Estimates for ideal, clean interfaces

## Li (110) on BeSe (100)
ML-estimated r2SCAN+rVV10 results
remark: this method failed a lab check: work of separation
separation work: 1.18 J/m^2

## RuO2 (100) on K2Se3 (100)
ML-estimated r2SCAN+rVV10 results
remark: this method failed a lab check: work of separation
separation work: 1.03 J/m^2

## AlTi4N3 (0001) on Hf5Ge3 (0001)
ML-estimated r2SCAN+rVV10 results
separation work: 4.1 J/m^2

## Pd13Te3 (111) on Ag (100)
ML-estimated r2SCAN+rVV10 results
separation work: 2.44 J/m^2

## ZrGeTe4 (010) on Ag2ZnSnS4 (001)
ML-estimated r2SCAN+rVV10 results
separation work: 0.32 J/m^2

## TaTe2 (20-1) on Zn2V2O7 (110)
ML-estimated r2SCAN+rVV10 results
remark: this method failed a lab check: work of separation
separation work: 0.28 J/m^2

## Ta2Se (001) on Hf5Te4 (110)
ML-estimated r2SCAN+rVV10 results
separation work: 0.57 J/m^2

## TiAlN2 (001) [rock salt (100)] on TaS2 (0001)
ML-estimated r2SCAN+rVV10 results
separation work: 2.32 J/m^2

## Ti2GaN (0001) on LuS (100)
ML-estimated r2SCAN+rVV10 results
separation work: 2.3 J/m^2

## MnGa (001) on Cr3Si (100)
ML-estimated r2SCAN+rVV10 results
separation work: 4.4 J/m^2

## PtIn2 (111) on Ir2P (100)
ML-estimated r2SCAN+rVV10 results
separation work: 2.88 J/m^2

## P6/mmm TaB2(0001) on R-3 CaSnO3(10-14)
ML-estimated r2SCAN+rVV10 results
remark: this method failed a lab check: work of separation
separation work: 2.72 J/m^2

## ScPt (110) on NaI (110)
ML-estimated r2SCAN+rVV10 results
remark: this method failed a lab check: work of separation
separation work: 0.62 J/m^2

## CuAl2 (110) on Pb2ZrTiO6 (110) [perovskite (100)]
ML-estimated r2SCAN+rVV10 results
remark: this method failed a lab check: work of separation
separation work: 1.55 J/m^2

## KPrS2 (10-14) on SrS (100)
ML-estimated r2SCAN+rVV10 results
separation work: 0.87 J/m^2

## TaC (100) on Rh (110)
ML-estimated r2SCAN+rVV10 results
separation work: 3.59 J/m^2